According to ML-HSE06 + SOC, the SiGe (59.375% Ge)/AlGaAs (43.75% Al) heterojunction, coherently strained to (001)-oriented Si (remark: this method failed a lab check) has an electron barrier from the first layer into the second of 0.2 eV.
At the ML-r2SCAN+rVV10 with HSE06 band edges level, a Nb₂O₅(111)/ZnO(112̄0) junction shows a valence offset (film less substrate) of -0.9 eV.
According to ML-DFT-r2SCAN, a neutral Ga vacancy in Bi8Ag4Ga3Nb (P4/mmm) (Ga-rich) has a formation energy of 0.1 eV.
According to ML-DFT-r2SCAN, HfSnS₂ (R3̄m) has a bulk modulus of 64 GPa.
At the ML-r2SCAN+rVV10 level, SrZrN₂(101̄4) covered by CdBr₂(0001) [4H polytype] (remark: this method failed a lab check) shows a work of separation of 0.4 J/m².
According to ML-DFT-HSE06, an Al-for-Zn substitution (AlZn) in ZnS (R3m) (remark: further charges may be stable) has a transition level above valence band (+1/0) of 3.4 eV.
According to ML-DFT-HSE06, a Ti-for-Ta substitution (TiTa) in orthorhombic CaBi₂Ta₂O₉ (remark: further charges may be stable) has a transition level above valence band (+1/0) of 0.7 eV.
According to an ML model of the study of a defect (r2SCAN+rVV10, against HSE06's band edges, with one trapped carrier's self-interaction removed), a Se-for-S substitution (SeS) in Cd₄TeS₃ (Pmn2₁) (remark: further charges may be stable) has a defect's formation energy in mid-gap, under the growth that favours it of 0.0 eV.
At the ML-DFT-HSE06 level, Sc₆TaO₁₂ (R3̄) shows an estimated band gap of 0.0 eV.
According to ML-DFT-r2SCAN, Ca₂Si₅N₈ (Pmn2₁) has a static dielectric constant of 12.
According to ML-DFT-r2SCAN, a neutral vacancy on the S sublattice (VS) in Ag₂SnTe₂S (Cmc2₁) (μ_S at the S-rich limit) has a formation energy of 1.5 eV.
At the ML-DFT-r2SCAN level, the (101) surface plane of GeTiB₂As₄O₁₃ (P2₁) shows a surface energy of 0.3 J/m².
At the ML-DFT-r2SCAN level, the (210) surface of CuZn2Ga (Fm-3m) shows a work function of 4.4 eV.
According to an ML model of a dielectric-dependent hybrid + SOC, PbTiO3/BiGaO3 on LSAT(001) (remark: this method failed a lab check) has an electron barrier from the first layer into the second of 0.7 eV.
According to ML-r2SCAN+rVV10 with HSE06 band edges, P63/mmc AlTi4N3(0001) on Fm-3m SrF2(111) (remark: this method failed a lab check) has an electron barrier of 1.8 eV.
According to ML-DFT-PBEsol, the (113) surface of VNbRu4Ga2 (P4/mmm) has a work function of 4.3 eV.
According to ML-DFT-r2SCAN, a neutral vacancy on the O sublattice (VO) in Li₇La₂IrO₈ (Cmcm) (μ_O at the O-rich limit) has a formation energy of 4.6 eV.
At the ML-r2SCAN+rVV10 level, amorphous K31B27Si25Co17 oxide (remark: a learned potential made the glass) shows a Young's modulus of 32 GPa.
At the ML-r2SCAN+rVV10 level, Zn₁₂Cd₈Te₁₅S₅ (P1̄) (remark: without LO-TO splitting) shows a highest zone-center phonon of 307 cm⁻¹.
At the ML model of a learned potential level, amorphous Ge₁₇As₈Te₆₀Se₁₅ shows a density of 5.1 g/cm³.
At the ML-DFT-r2SCAN level, a neutral vacancy on the Cu sublattice (VCu) in Pd₂Pt₇CuSb₂ (Cmmm) (μ_Cu at the Cu-rich limit) shows a formation energy of 0.9 eV.
At the ML-DFT-r2SCAN level, Zn₄Ca₂EuAgHf₈O₂₄ (Pm) shows a mean lattice thermal conductivity with one isotope of each element at 300 K by the Boltzmann equation in r2SCAN of 2.0 W/(m K).
According to ML-DFT-r2SCAN, Cr₃RhAs₄ (P2/m) has a bulk modulus of 109 GPa.
According to ML-DFT-PBEsol, ZrCo2B2 (P21/m) has a phonon-limited resistivity at 300 K of 29 μΩ cm.